{"formula": "PdMg₂InH₇", "sg": "P6₃/mmc", "xc": "ML-r²SCAN", "elastic stiffness C33 [GPa]": 82}
{"formula": "Ba5Zn4In", "sg": "P4/mmm", "xc": "ML-r²SCAN", "elastic stiffness C33 [GPa]": 38}
{"formula": "TaAuIr", "sg": "P63/mmc", "xc": "ML-r²SCAN", "elastic stiffness C33 [GPa]": 398}
{"formula": "Zr₂Pt₉Ga", "sg": "P4/mmm", "xc": "ML-r²SCAN", "elastic stiffness C33 [GPa]": 325}
{"formula": "Fe₅Zn₃O₁₆", "sg": "Cm", "xc": "ML-r2SCAN+U", "elastic stiffness C33 [GPa]": 163}
{"formula": "Zr₂SnPt₆W₃O₂₄", "sg": "Pbcn", "xc": "ML-r2SCAN+U", "elastic stiffness C33 [GPa]": 324}
{"formula": "HfNi₂Pt₅", "sg": "Fmmm", "xc": "ML-r²SCAN", "elastic stiffness C33 [GPa]": 337}
{"formula": "CsCr₃Se₅", "sg": "C2/m", "xc": "ML-r²SCAN", "elastic stiffness C33 [GPa]": 90}
{"formula": "Ho2NiSn6", "sg": "Cmmm", "xc": "ML-r²SCAN", "elastic stiffness C33 [GPa]": 121}
{"formula": "Hf₃Te₄P₄", "sg": "Immm", "xc": "ML-r²SCAN", "elastic stiffness C33 [GPa]": 78}
{"formula": "La₂Ga₅B₄", "sg": "Fmmm", "xc": "ML-r²SCAN", "elastic stiffness C33 [GPa]": 199}
{"formula": "Rh2ZrNi3Al3", "sg": "Amm2", "xc": "ML-r²SCAN", "elastic stiffness C33 [GPa]": 259}
{"formula": "TaRuSbO₆", "sg": "P4₂nm", "xc": "ML-r²SCAN", "elastic stiffness C33 [GPa]": 433}
{"formula": "BaCo₂Ga₃", "sg": "Cmcm", "xc": "ML-r²SCAN", "elastic stiffness C33 [GPa]": 180}
{"formula": "Nb2MoIn", "sg": "I4/mmm", "xc": "ML-r²SCAN", "elastic stiffness C33 [GPa]": 251}
{"formula": "Rh3IrFe2", "sg": "P4/mmm", "xc": "ML-r²SCAN", "elastic stiffness C33 [GPa]": 342}